Properties predicted by machine learning for materials that may not exist (not simulated directly).

At the ML-r2SCAN+rVV10 level, CaAg2Se2 (space group P-3m1, No. 164) shows an electron effective mass of 0.160 m_e.
According to ML-r2SCAN meta-GGA, Ca2Zn2As3 (space group C2/m) has an electron effective mass of 0.32 m_e.
According to ML-r2SCAN+U, Lu4MnAg3C8O24 (space group C2/c) has an electron effective mass of 14.2 m_e.
According to ML-r2SCAN meta-GGA, Ag2MnSiS4 (space group Pna21, No. 33) has an electron effective mass of 0.42 m_e.
According to ML-r2SCAN+rVV10, C12H21NO3S (space group P21/m, No. 11) has an electron effective mass of 5.7 m_e.
At the ML-r2SCAN+U level, MnFeCoAg2F9 (space group Pmc21, No. 26) shows an electron effective mass of 3.0 m_e.
According to ML-r2SCAN+rVV10, Cs2KBeAlSe4 (space group P-3m1) has an electron effective mass of 0.36 m_e.
According to ML-r2SCAN meta-GGA, Sr(IO3)2 (space group C2/c, No. 15) has an electron effective mass of 1.87 m_e.
According to ML-r2SCAN meta-GGA, K3InF6 (space group Pn-3, No. 201) has an electron effective mass of 0.64 m_e.
At the ML-r2SCAN meta-GGA level, Gd4Y12O23 (space group P1, No. 1) shows an electron effective mass of 0.82 m_e.
At the ML-r2SCAN+U+rVV10 level, NaBi2NbO6 (space group Pa-3, No. 205) shows an electron effective mass of 1.41 m_e.
At the ML-r2SCAN+rVV10 level, Na2PtI4 (space group I4/mmm) shows an electron effective mass of 0.48 m_e.
According to ML-HSE06 with spin-orbit coupling where it matters, over all directions, fluorite-type PbF2 has an electron effective mass of 0.72 m_e.
At the ML-r2SCAN meta-GGA level, Na2PO2N (space group Cmcm, No. 63) shows an electron effective mass of 0.49 m_e.
According to ML-r2SCAN meta-GGA, Ba3Bi2O6 (space group P-1) has an electron effective mass of 1.84 m_e.
At the ML-r2SCAN+rVV10 level, BaGa2Ge6Te13 (space group P21/c, No. 14) shows an electron effective mass of 0.70 m_e.